Estimated by a model fitted to DFT

{"formula": "TiO2", "sg": "P42/mnm", "case": "Ni interstitial with charge +1, rutile", "xc": "ML-r2SCAN", "migration barrier [eV]": 0.47}
{"formula": "SiC", "case": "Sn in interstitial configuration, q = +1, 3C", "xc": "ML-estimated HSE06", "diffusion barrier [eV]": 3.24}